Estimated by a model fitted to DFT

[estimated HSE06] rhombohedral LaAlO3, complex of a single W atom replacing La and the Ta_La substitutional defect at nearest-neighbour separation: energy released by the reaction Ta_La(+1) + W_La(0) → Ta_La–W_La(+1) = 0.66 eV
[surrogate HSE06] sapphire (Al2O3), Cu_Al-Sn_Al complex: binding energy (positive if they attract) (Cu_Al(-2) + Sn_Al(-1) → Cu_Al–Sn_Al(-3)) = -0.4 eV
[surrogate HSE06] wurtzite GaN, Y substituting for Ga in the first coordination shell of Fe substituting for Ga: E_B (neutral) = 0.07 eV
[ML-predicted HSE06] bixbyite Y2O3, complex of Si on the Y site and Ta replacing an Y atom: charge-conserving binding energy for Si_Y(-2) + Ta_Y(-1) → Si_Y–Ta_Y(-3) = 0.84 eV
[ML-HSE06] monoclinic HfO2, complex of an As_O substitution and a H atom at an interstitial site: binding energy for As_O(+5) + H_i(+1) → As_O–H_i(+6) = -0.74 eV
[estimated HSE06] β-Ga2O3 in C2/m, Cu interstitial paired with an O_i interstitial: fixed-charge binding energy (q = 0) = 1.25 eV
[ML-predicted HSE06] m-ZrO2, Sn_Zr-Ni_i complex: binding energy at E_F = the host's own trapped hole's level = 0.07 eV
[ML-estimated HSE06] 2H-MoS2, Ni_Mo-Se_S pair: charge-neutral pair binding energy = 0.07 eV
[ML-HSE06] zinc-blende InP, single Te atom replacing P next to F on the P sublattice: binding energy (positive if they attract) (F_P(+2) + Te_P(+1) → F_P–Te_P(+3)) = -0.33 eV
[estimated HSE06] zinc-blende GaAs, complex of Ba occupying one Ga site and Zn substituting for Ga at nearest-neighbour separation: binding energy when E_F lies at the valence band's top = 0.49 eV
[ML-HSE06] bixbyite Sc2O3, Sb substituting for Sc paired with the In-on-Sc substitution at nearest-neighbour distance: stabilization energy of the pair in In_Sc(0) + Sb_Sc(+2) → In_Sc–Sb_Sc(+2) = 0.09 eV
[ML-HSE06] wurtzite AlN in P63mc, C occupying one Al site and one Hf atom in place of a host Al atom on neighbouring sites: charge-conserving binding energy for C_Al(+1) + Hf_Al(+1) → C_Al–Hf_Al(+2) = 0.06 eV
[ML-predicted HSE06] Hf0.5Zr0.5O2 in hafnia's polar orthorhombic form, with Hf and Zr in alternate (001) planes, one Mn atom in place of a host Zr atom and the N_i defect side by side: binding energy (positive if they attract) (between neutral defects) = 1.71 eV
[surrogate HSE06] alpha-quartz SiO2, Y_Si substitutional defect adjacent to the Cu_i defect: charge-conserving binding energy for Y_Si(0) + Cu_i(+2) → Y_Si–Cu_i(+2) = 1.32 eV
[surrogate HSE06] 4H-SiC in P63mc, N at a site normally held by C and interstitial Li side by side: charge-conserving binding energy for N_C(+1) + Li_i(+1) → N_C–Li_i(+2) = -0.47 eV
[ML-predicted HSE06] germanium, copper interstitial next to a manganese interstitial: association energy for Cu_i(+1) + Mn_i(0) → Cu_i–Mn_i(+1) = 0.39 eV
[estimated HSE06] wurtzite ZnO, Nb on Zn's site next to interstitial Cu: Fermi-level-dependent binding energy at the valence band's top = -2.12 eV
[ML-HSE06] zinc-blende ZnSe in F-43m, V_Se defect with Cd at a site normally held by Zn as its nearest neighbour: fixed-charge binding energy (q = 0) = 0.72 eV
[ML-HSE06] cassiterite (SnO2), N_O substitutional defect in the first coordination shell of a single Cl interstitial: pair binding energy (N_O(+3) + Cl_i(+1) → N_O–Cl_i(+4)) = -0.14 eV
[surrogate HSE06] alpha-BeO, Sc at a site normally held by Be and Se at a site normally held by O on neighbouring sites: binding energy (positive if they attract) (Sc_Be(+1) + Se_O(+1) → Sc_Be–Se_O(+2)) = -0.37 eV
[estimated HSE06] zinc-blende ZnTe, C atom occupying a Te site paired with an extra, interstitial O atom: binding energy (attraction positive) for C_Te(0) + O_i(0) → C_Te–O_i(0) = 1.05 eV
[ML-estimated HSE06] In0.5Ga0.5As, with In and Ga in alternate (001) planes (the real alloy is mostly random), Zn on the In sublattice adjacent to Mo substituting for In: binding energy (positive if they attract) (Mo_In(+1) + Zn_In(-1) → Mo_In–Zn_In(0)) = 0.23 eV
[estimated HSE06] A-type La2O3, Sb_La substitutional defect in the first coordination shell of interstitial Fe: pair binding energy at total charge -4 = 0.75 eV
[surrogate HSE06] diamond cubic Si, Ta_Si-Li_i complex: complex binding energy, Ta_Si(+1) + Li_i(+1) → Ta_Si–Li_i(+2) = -0.19 eV